Q: What does ML-r2SCAN shifted to the HSE06 gap give for CdLaS₂F (P4/nmm, tetragonal)?
A: The estimated absorption threshold measured from the band-gap energy is 0.737 eV.

Q: What does ML-r2SCAN shifted to the HSE06 gap give for C₉H₆N₂OS₂ (P1̄, triclinic)?
A: The estimated absorption threshold measured from the band-gap energy is 0.068 eV.

Task: estimate the ML-r2SCAN+rVV10 shifted to the HSE06 gap result for Rb₇H₁₅BiO₁₀Zn (P1̄, triclinic).
Answer: estimated absorption threshold measured from the band-gap energy 0.194 eV

Task: estimate the ML-r2SCAN shifted to the HSE06 gap+SOC result for Na₂La₂Cu(BO₃)₃ (P1̄, triclinic).
Answer: estimated absorption threshold measured from the band-gap energy 0.437 eV

Q: What does ML-r2SCAN shifted to the HSE06 gap give for Lu₃Sc₉SiO₂₀ (R3̄, rhombohedral)?
A: The estimated absorption threshold measured from the band-gap energy is 0.127 eV.

Q: What does ML-r2SCAN shifted to the HSE06 gap give for Na₂BaZr₂Si₄O₁₄ (Ima2, orthorhombic)?
A: The estimated absorption threshold measured from the band-gap energy is 0.205 eV.

Q: What does ML-r2SCAN shifted to the HSE06 gap give for CaMnTi2O6 (C2/c)?
A: The estimated absorption threshold measured from the band-gap energy is 0.084 eV.

Task: estimate the ML-r2SCAN+rVV10 shifted to the HSE06 gap result for Cd(H₂VO₂)₂ (C2/c, monoclinic).
Answer: estimated absorption threshold measured from the band-gap energy 0.105 eV